Predictions of a model fitted to DFT for possibly hypothetical materials:

CuTe on Si(111), with segregated Te was studied in ML-r²SCAN with HSE06 band edges (remark: this method failed a lab check), where its barrier height ΦBn equals 0.29 eV.
Within ML-r²SCAN with HSE06 band edges, the Ni3Ge/diamond (100) interface (remark: this method failed a lab check) is found to have a barrier height ΦBn of 4.46 eV.
Within ML-r²SCAN with HSE06 band edges, the LuSi/GaP (100) interface (remark: this method failed a lab check) is found to have a barrier height ΦBn of 0.91 eV.
TiPt3 on Si(110) was studied in ML-r²SCAN with HSE06 band edges (remark: this method failed a lab check), where its barrier height ΦBn equals 0.64 eV.
Within ML-r²SCAN with HSE06 band edges, the WP2/BeTe (110) interface (remark: this method failed a lab check) is found to have a barrier height ΦBn of 1.75 eV.
Gd5Si3 on AlN(000-1) was studied in ML-r²SCAN with HSE06 band edges (remark: this method failed a lab check; 4f levels left out), where its barrier height ΦBn equals 2.66 eV.
ScSe on c-BN(110) was studied in ML-r²SCAN with HSE06 band edges (remark: this method failed a lab check), where its barrier height ΦBn equals 2.61 eV.
the ZrAg/Ge (111) interface was studied in ML-r²SCAN with HSE06 band edges (remark: this method failed a lab check), where its barrier height ΦBn equals 0.47 eV.
the TiAl3/4H-SiC (000-1) interface was studied in ML-r²SCAN with HSE06 band edges (remark: this method failed a lab check), where its barrier height ΦBn equals 2.23 eV.
the IrO2/ZnS (001) interface was studied in ML-r²SCAN with HSE06 band edges (remark: this method failed a lab check), where its barrier height ΦBn equals 2.21 eV.
the V3B2/GaN (10-10) interface was studied in ML-r²SCAN with HSE06 band edges (remark: this method failed a lab check), where its barrier height ΦBn equals 0.81 eV.
Within ML-r²SCAN with HSE06 band edges, the Au3Cu/GaAs (100) interface (remark: this method failed a lab check) is found to have a barrier height ΦBn of 0.78 eV.